Approximate values: calculated results with some random noise added.

The table lists the approximate HSE06 binding energy (positive if they attract) (between neutral defects) for the vacancy–Sn complex (V(Ge)–Sn(Ge)) in zincblende SiGe (alloy in an ordered configuration) (remark: Sn_Ge–v_Ge(0) can rearrange into a lower defect; Sn_Ge(0) can rearrange into a lower defect; v_Ge(0) can rearrange into a lower defect) as 0.62 eV.
Density functional theory with approximate r²SCAN (VASP, relaxed) puts the segregation energy from the bulk for substitutional Sb on Si site 3 of plane 3, with 4 Si nearest neighbors, in sample 1 of an amorphous Ti₀.₅₀Si₀.₅₀ contact to Si at -0.65 eV.
In the approximate r²SCAN+rVV10 with HSE06 band edges description of a CdGeAs₂ (110) (I4̄2d)/La₂Si₂O₇ (001) (P2₁/c) stack, the valence offset (film less substrate) is about 3.82 eV.
In approximate LDA (Quantum ESPRESSO, on a learned potential's structure, mesh ang: 48), the segregation energy per defect associated with the copper Σ5(210) boundary with an interstitial sulfur impurity at site #1 is about -1.3 eV.
For the binding energy (positive if they attract) (Cl_O(+1) + Ge_Al(-2) → Cl_O–Ge_Al(-1)) of the Ge–Cl complex (Ge(Al)–Cl(O)) in sapphire (aluminium oxide), approximate HSE06 yields 1.94 eV.
[approximate HSE06] The migration barrier (within the (0 0 1) plane) for vacancy-assisted diffusion of substitutional In on Y sites in rhombohedral yttrium oxide fluoride (q = -3) is 2.85 eV.
We consider a Σ17(530) boundary in molybdenum whose interstice 3 is occupied by oxygen, for which the approximate r²SCAN segregation energy per defect is about -2.45 eV.
The approximate PBE0 transition level above valence band (+2/+1) for the Mg–C complex (Mg(Si)–C(Si)) in α-quartz silicon dioxide (P3₂21, #154) (remark: C_Si–Mg_Si(+2) can rearrange into a lower defect; the host may rearrange around C_Si–Mg_Si(+2); the host may rearrange around C_Si–Mg_Si(+1); C_Si–Mg_Si can rearrange into a lower defect) is about 0.49 eV.
The approximate HSE06 result for the segregation energy (from the interior of GaAs) of O_As at the In₀.₂₅Ga₀.₇₅As/GaAs(001) interface (1.56×10¹⁴ atoms/cm²) is about -0.3 eV.
The value we adopt for the approximate r²SCAN with HSE06 band edges hole barrier of the La₃In/diamond (100) metal-semiconductor junction (remark: this method failed its lab check) is 0.98 eV.
The approximate HSE06 data give the segregation energy (from the interior of Ge) for Bi in place of Ge or Si at the interface of Si0.5Ge0.5 on Ge(001) (1.55×10¹⁴ per cm²) (remark: the alloy is an ordered stand-in) as about -0.13 eV.
If you need the migration barrier (in all three dimensions) for diffusion of interstitial Ag in monoclinic hafnium dioxide (q = +1), approximate HSE06 gives about 2.00 eV.
The binding energy (positive if they attract) (between neutral defects) for As on Ge's site next to Sb on Ge's site in diamond-cubic Ge (Fd-3m), according to approximate HSE06, is about 0.14 eV.
Turning to Al migration by the vacancy mechanism in TaN (P-6m2, WC-type, on Ta's site, paired with a vacancy of Ta) (remark: 2 of the search's elastic bands or relaxations gave no result, which could hide a lower path), the approximate r²SCAN upper bound on the migration barrier (in all three dimensions) amounts to 4.17 eV.
Approximate r²SCAN | the interface of GaAs on Ge(001) | conduction band offset (GaAs less Ge) | about -0.13 eV
This section concerns the vacancy–F complex (V(Hf)–F(O)) in monoclinic HfZrO₄ (hafnium zirconate) (Pc, #7, alloy in an ordered configuration) (remark: F_O–v_Hf can rearrange into a lower defect), whose lowest energy found relative to the nearest pair (charge -3, 4.45 Å apart) in approximate r²SCAN is about 0.88 eV.
As for B on C's site next to a vacancy of C in C (Fd-3m), the binding energy (positive if they attract) (between neutral defects) with approximate HSE06 comes out at about 3.48 eV.
The metastable transition level below conduction band (-1/-2) that approximate HSE06 assigns to the In–Ca complex (In(Hf)–Ca(Hf)) in monoclinic hafnium dioxide (remark: the host may rearrange around Ca_Hf–In_Hf(-1)) is 3.67 eV.
